Surrogate-model predictions

{"compound": "film of LuRh2 (100) (Fd-3m) on CuAl (11-2) (C2/m)", "method": "ML-estimated r2SCAN+rVV10", "work of separation [J/m²]": 3.9}
{"compound": "P6/mmm ThNi2(10-10) on Pm-3n Nb3Au(111)", "method": "ML-estimated r2SCAN+rVV10", "work of separation [J/m²]": 4.9}
{"compound": "film of Bi2Se3 (0001) (R-3m) on CdCN2 (01-12) (R-3m)", "method": "ML-estimated r2SCAN+rVV10", "work of separation [J/m²]": 0.4}
{"compound": "film of CuAu (001) (P4/mmm) on HfSiO4 (110) (I41/amd)", "method": "ML-estimated r2SCAN+rVV10", "remark": "this method failed a lab check: work of separation", "work of separation [J/m²]": 1.2}
{"compound": "film of CrO2 (100) (P42/mnm) on LaSF (101) (P4/nmm)", "method": "ML-estimated r2SCAN+rVV10", "remark": "this method failed a lab check: work of separation", "work of separation [J/m²]": 0.9}
{"compound": "film of Sb2TeSe2 (0001) (R3m) on HfO2 (100) (P42/nmc)", "method": "ML-estimated r2SCAN+rVV10", "work of separation [J/m²]": 0.5}
{"compound": "Bi (0001) on a rutile-type SnO2 (100) substrate", "method": "ML-estimated r2SCAN+rVV10", "remark": "this method failed a lab check: a work of adhesion's change between two substrates", "work of separation [J/m²]": 0.5}
{"compound": "P63/mmc Hf(0001) on Pna21 BeSiN2(100)", "method": "ML-estimated r2SCAN+rVV10", "remark": "this method failed a lab check: work of separation", "work of separation [J/m²]": 3.4}
{"compound": "film of LaNi2 (100) (Fd-3m) on SrTe (100) (Fm-3m)", "method": "ML-estimated r2SCAN+rVV10", "remark": "this method failed a lab check: work of separation", "work of separation [J/m²]": 0.9}
{"compound": "film of Li (110) (Im-3m) on ZnSnP2 (110) (I-42d)", "method": "ML-estimated r2SCAN+rVV10", "remark": "this method failed a lab check: work of separation", "work of separation [J/m²]": 1.8}
{"compound": "film of SiC2N4 (111) (Pn-3m) on SnS2 (0001) (P-3m1)", "method": "ML-estimated r2SCAN+rVV10", "work of separation [J/m²]": 0.4}
{"compound": "P6422 TaSi2(10-10) on Fd-3m LaRu2(110)", "method": "ML-estimated r2SCAN+rVV10", "work of separation [J/m²]": 4.6}
{"compound": "film of PtF4 (010) (Fdd2) on InNbO4 (010) (P2/c)", "method": "ML-estimated r2SCAN+rVV10", "work of separation [J/m²]": 1}
{"compound": "film of ZrO2 (110) (Fm-3m) on YNbO4 (010) (C2/c)", "method": "ML-estimated r2SCAN+rVV10", "work of separation [J/m²]": 1.3}
{"compound": "Sr (111) on a Zr-ended aluminium diboride-type ZrB2 (0001) substrate", "method": "ML-estimated r2SCAN+rVV10", "remark": "this method has passed no lab check, and failed one on pairs that react", "work of separation [J/m²]": 1.7}
{"compound": "film of In (001) (I4/mmm) on GdGaO3 (100) (Pnma)", "method": "ML-estimated r2SCAN+rVV10", "remark": "this method failed a lab check: work of separation", "work of separation [J/m²]": 0.6}
{"compound": "P63/mmc Ti(10-11) on Pm-3m HoHg(111)", "method": "ML-estimated r2SCAN+rVV10", "work of separation [J/m²]": 2.9}
{"compound": "film of PtSe2 (0001) (P-3m1) on Nb2AlC (0001) (P63/mmc)", "method": "ML-estimated r2SCAN+rVV10", "work of separation [J/m²]": 2.7}
{"compound": "Ti(0001) on TaN-ended Ta2N(10−11) (ε-Fe2N structure)", "method": "ML-estimated r2SCAN+rVV10", "remark": "this method has passed no lab check, and failed one on pairs that react", "work of separation [J/m²]": 4.6}
{"compound": "film of ZrIr3 (100) (Pm-3m) on RhSi (110) (P213)", "method": "ML-estimated r2SCAN+rVV10", "work of separation [J/m²]": 4.6}
{"compound": "film of TaN (10-10) (P-62m) on HfSi (210) (Pnma)", "method": "ML-estimated r2SCAN+rVV10", "work of separation [J/m²]": 3.4}
{"compound": "film of NbPd3 (101) (I4/mmm) on Co2B (110) (I4/mcm)", "method": "ML-estimated r2SCAN+rVV10", "work of separation [J/m²]": 5.8}
{"compound": "I4/mmm CsAuCl3(112) on P63/mmc BaAgSb(10-10)", "method": "ML-estimated r2SCAN+rVV10", "work of separation [J/m²]": 1.1}
{"compound": "film of Au (110) (Fm-3m) on GaPO4 (0001) (P3121)", "method": "ML-estimated r2SCAN+rVV10", "remark": "this method failed a lab check: work of separation", "work of separation [J/m²]": 1.2}